Rough figures, taken from calculations and perturbed at random

At the approximate HSE06 level, Ge in interstitial configuration [0] in zinc-blende ZnTe (remark: The lowest form's or the saddle's largest moves, in the smaller cell and then in HSE06, add up to over 0.8 Å, so HSE06's value is less sure) shows a migration barrier (in all three dimensions) of 0.16 eV.
According to approximate HSE06, a zirconium vacancy in monoclinic ZrO2 (remark: the host may rearrange around v_Zr(0); the host may rearrange around v_Zr(-1); v_Zr can rearrange into a lower defect) has a transition level below conduction band (0/-1) of 3.09 eV.
According to approximate HSE06, a complex of B in place of one Mg atom and Ti on the Mg site in MgO (Fm-3m) (remark: B_Mg–Ti_Mg can rearrange into a lower defect) has a defect-pair binding energy for B_Mg(+1) + Ti_Mg(+1) → B_Mg–Ti_Mg(+2) of 0.42 eV.
At the approximate HSE06 level, the C_O-Li_i pair in monoclinic HfO2 shows an association energy for C_O(-2) + Li_i(+1) → C_O–Li_i(-1) of 0.72 eV.
According to approximate HSE06, Te on As's site next to interstitial H in CuAu-type InGaAs2 (an ordered alloy) (remark: the host may rearrange around Te_As–H_i(0)) has a thermodynamic +2/0 level above the valence band of 0.32 eV.
According to approximate HSE06, the N_P-O_P complex in 3C-GaP has a binding energy (positive if they attract) (N_P(0) + O_P(0) → N_P–O_P(0)) of 0.37 eV.
At the approximate HSE06 level, the nearest-neighbour configuration of In on the Ga sublattice and a single N vacancy in wurtzite GaN shows a CBM-referenced depth of ε(+1/0) of 0.24 eV.
At the approximate HSE06 level, N on O's site next to N on O's site in θ-Al2O3 (C2/m) shows a thermodynamic charge transition level (+3/+2) from the valence band of 1.34 eV.